However they are worded, all statements below give machine-learned estimates of the named method's results, not calculations or measurements. Some random noise has been added.

The pairing energy (neutral pair from neutral constituents, positive means attraction) obtained with ML-estimated HSE06 for a defect pair of an interstitial Ag atom and a Ga-for-Si substitution (Ag_i–Ga_Si) in zinc-blende SiGe (ordered arrangement of the alloy atoms) is about 1.3 eV.
The predicted cluster binding energy (isolated neutral vacancy and dopants minus the neutral cluster) for a monovacancy with two Sn and two Zn substituted in its first shell in diamond-cubic Ge, using ML-estimated HSE06, is about 3.02 eV.
Within ML-estimated HSE06, the binding energy of the added interstitial for the Ni_i defect attached to the C4V complex in Ge (remark: all defects neutral) comes to 1.8 eV.
We consider an yttrium–sulfur defect pair (YGe–SGe) in α-germanium, for which the ML-estimated HSE06 binding energy (positive if they attract) (between neutral defects) is 2.4 eV.
Method: ML-estimated HSE06; property: pairing energy (neutral pair from neutral constituents, > 0 is attractive); structure: Ga on Si's site next to S on Si's site in diamond cubic Si (Fd-3m); value: 1.8 eV.
Method: ML-estimated HSE06; property: binding energy for neutral pair from neutral constituents (positive means attraction); structure: Be on Si's site next to Cu on Si's site in diamond cubic Si (Fd-3m); value: 0.88 eV.
Modelling one nickel atom in an interstitial position attached to a single PV defect in diamond-cubic Ge with ML-estimated HSE06, one finds that the neutral-interstitial binding energy is 3.50 eV.
Q: What is the ML-estimated HSE06 binding energy (positive if they attract) (between neutral defects) for Ni at the Ge position paired with vanadium at the Ge position in zinc blende GeSi (ordered alloy)? A: 1.0 eV.
The ML-estimated HSE06 prediction for the Eb (neutral defects, > 0 is attractive) of Ag on Si's site next to interstitial Ni in zinc-blende SiGe (F-43m, an ordered alloy) is 1.5 eV.
Property: binding energy E_b (positive = bound) for neutral defects; system: interstitial Pd next to interstitial vanadium in zinc-blende SiGe (F-43m, an ordered alloy); ML-estimated HSE06 value: 1.1 eV.
